Machine-learning estimates, not calculations

Calculations on a zirconium-for-aluminum substitution next to the carbon interstitial (Zr_Al–C_i) in wurtzite aluminum nitride (P6_3mc) with ML-estimated HSE06 yield a complex binding energy for (Zr_Al-C_i)²⁺ from Zr_Al¹⁺ + C_i¹⁺ (isolated defects minus complex) of -0.04 eV.
Calculations on a bismuth-for-carbon substitution next to a vacancy on the carbon sublattice (Bi_C–V_C) in 4H-silicon carbide with estimated HSE06 yield a complex binding energy for (Bi_C-V_C)²⁻ from Bi_C¹⁻ + V_C¹⁻ (isolated defects minus complex) of 2.81 eV.